crystal, symmetry, system, method, remark, result
Ag2MgTiS4, I-4, V on Ti's site, ML-r2SCAN with HSE06 band edges, further charges may be stable, acceptor level (0/-1) above Ev 1.7 eV
Sr2MnTiO6, P21/c, absolute temperature 300 K, ML-r2SCAN+U, -, lattice thermal conductivity κ_pure of isotopically pure material 5 W m⁻¹ K⁻¹